Crystal, Space group, Theory, Average LO phonon energy [meV]
NaDyS2, "R-3m, No. 166", ML-r²SCAN, 37.5